Compound, Symmetry, System, Theory, Work function Φ [eV]
nickel gallium oxide (NiGa3O3), No. 1, (010) surface plane, ML-DFT-r2SCAN, 4.48